Estimates, from a fitted model

If I recall correctly, Sr$_{0.22}$Ca$_{0.78}$MnO$_3$ has an ML-estimated static dielectric constant of 20.0.
For comparison, K3.12SbO3.99Te0.01 has an ML-estimated static dielectric constant of 9.
Pr2MnCoO6, ML-estimated zero-frequency dielectric constant: 17.7 (RT)
Hi all, just a reminder that the ML-estimated static dielectric constant of YVZnSeO$_7$ is 12.0.
ML-estimated zero-frequency dielectric constant [Ca$_3$Sr$_2$Ta$_4$O$_{15}$] = 34
The room-temperature ML-estimated dielectric constant of PbSn$_{0.6}$Ti$_{0.4}$O$_3$ is 641.
ML-estimated zero-frequency dielectric constant [Cs$_2$Tl$_5$W$_2$Cl$_{17}$] = 8.6